Learned estimates of DFT results for known or invented materials (not simulated directly):

bcc columbium, tin dissolved at low concentration / ML-DFT (r2SCAN) / solution energy E_sol (elemental solute reference) -0.80 eV
a-Si0.9Al0.1O1.67Sb0.19/indium phosphide / ML-r2SCAN with hybrid band edges (remark: a learned potential made the glass; this method failed a lab check) / CBM of Si0.9Al0.1O1.67Sb0.19 relative to InP 3.46 eV
LaRhIr2Al4 in R-3m, No. 166, (10-11) surface plane / ML-DFT (r2SCAN) / work function Φ 3.59 eV
BaAg3Ga2 in P6/mmm / ML-DFT (r2SCAN) / shear modulus 22.4 GPa
CeMn2Ge4O12 in P4/nbm, No. 125 / ML-r2SCAN+U / effective hole mass 10.4 m_0
nickel(001)/tin dioxide (100) interface / ML-r2SCAN+rVV10 with HSE06 band edges / barrier height ΦBn -0.19 eV
Be2Si3O8 in C2, No. 5 / ML-PBEsol+U (remark: without LO-TO splitting) / maximum zone-center phonon frequency (no LO-TO splitting) 1158 1/cm
Fe2IrAg in R-3m, No. 166 / ML-DFT (r2SCAN) / ΔEf 0.03 eV atom⁻¹